Source of all values: a machine-learned model estimating the named method's output, not calculations or measurements. Some random noise has been added.

Here the neutral-pair binding energy for the V_O defect with H at a site normally held by O as its nearest neighbour in rhombohedral LaAlO3 is given by ML-estimated HSE06 as about 2.2 eV.
Result for the ZnSnV cluster in Ge (Fd-3m) (remark: all defects neutral), ML-estimated HSE06 level, overall binding energy: about 1.7 eV.
The entry for one B atom adsorbed on the sheet next to the Bi-on-S substitution in monolayer WS2 records the ML-estimated HSE06 defect-pair binding energy (all species neutral, positive for attraction) as 2.1 eV.
System: CuAu(101) on rock salt-type NaF(001) with C at a coverage of 0.55 ML trapped beneath the film (remark: not checked against measurements); functional: ML-estimated r2SCAN; relaxed separation work: 0.1 J/m2.
As for the Nb_i defect immediately neighbouring a substitutional Ga atom in silicon, the pair stabilization energy (energy saved by combining two neutral defects into a neutral complex) with ML-estimated HSE06 comes out at 1.4 eV.
What does ML-estimated HSE06 give for the neutral-pair binding energy of the V_O defect as a nearest neighbour of a single P atom replacing O in wurtzite BeO? 3.7 eV.
For the neutral-pair binding energy for a single Zn atom replacing Hf and Cr on the Zr sublattice on neighbouring sites in Hf0.5Zr0.5O2 in hafnia's polar orthorhombic form, with Hf and Zr in alternate (001) planes, the ML-estimated HSE06 value is 1.7 eV.
Density functional theory with ML-estimated HSE06 puts the pairing energy (isolated neutral defects minus neutral pair, positive if bound) for the nearest-neighbour configuration of a single Li interstitial and the Ta_i defect in silicon at 0.9 eV.
Density functional theory with ML-estimated r2SCAN puts the segregation energy (minimum dopant energy over interface sites minus its energy within the semiconductor) for the Cr_i defect sitting between the amorphous Hf0.5Zr0.5O1.45N0.36 film and the Si(001) surface (remark: an idealized interface; a learned potential made the glass) at -0.9 eV.
The ML-estimated r2SCAN data give the interfacial dopant segregation energy for one Cl atom in an interstitial position at the interface of Si(001) with an overlayer of amorphous Al0.6Si0.4O1.7 (remark: an idealized interface; a learned potential made the glass) as -1.78 eV.
In ML-estimated HSE06, the binding energy (cost of moving the two defects far apart, all species neutral) associated with substitutional Cl on the Si site as a nearest neighbour of substitutional Al in Si is 2.03 eV.
For reference, the ML-estimated HSE06 pair binding energy (energy of the isolated neutral defects minus that of the neutral pair) for the Hf-on-Si substitution adjacent to W at a site normally held by Si in SiGe, ordered as zinc blende (the real alloy is random) is about 0.6 eV.
